Estimated by a model fitted to DFT

## orthorhombic BaBr2(100) on top of tetragonal CaO2(001)
surrogate r2SCAN+rVV10 results
work of separation per unit area: 0.28 J/m2